The numbers that follow are not calculations or measurements: all are machine-learned estimates of what the specified method would give. Some random noise has been added.

Question: For Mo (110) in contact with tetragonal zirconia-type ZrO₂ (101) across an interface containing 5.9 atoms of S per square nanometre (remark: this method failed a lab check: a work of adhesion's change between two substrates), what is the relaxed separation work (lower of the values for leaving the impurity on the film or on the substrate) in surrogate r2SCAN+rVV10? Answer: about 0.5 J/m2.
Checked the surrogate r2SCAN meta-GGA impurity-modified work of separation for TiN (001) on Ti-terminated Ti₃AlC₂ (0001) with a sheet density of 1.1e15 S atoms per cm² where the two meet (remark: not checked against measurements) and got about 1.2 J/m2.
Entry for CoAl (110) on TiC (001) with 0.10 ML of N between them (remark: not checked against measurements): surrogate r2SCAN meta-GGA relaxed work of separation = 2.7 J/m2.
Question: For Cu (111)/Si-terminated La₂SiO₅ (010) with 4.0 atoms/nm² of C between film and substrate (remark: this method failed a lab check: a work of adhesion's change between two substrates), what is the relaxed separation work in surrogate r2SCAN+rVV10? Answer: 0.9 J/m2.
The surrogate r2SCAN+rVV10 result for the work of separation of Si-terminated W₅Si₃ (110) coated with Sb (0001), with Cl at a dose of 7.5e14 cm^-2 at the boundary (remark: this method has passed no lab check, and failed one on pairs that react) is 0.47 J/m2.
As for the interface between CuAu (101) and Ru-terminated RuSi (111) containing 5.9e14 H atoms per square centimetre (remark: not checked against measurements), the film-substrate work of separation (including relaxation, with the impurity remaining on the surface where it is more stable) with surrogate r2SCAN meta-GGA comes out at 1.9 J/m2.
Based on surrogate r2SCAN meta-GGA, the relaxed film-substrate work of separation for the CoAl (110)/Ta-terminated tungsten carbide-type TaN (101̄1) interface with an amount of Cl equivalent to 2/3 ML (remark: not checked against measurements) is estimated at 0.9 J/m2.
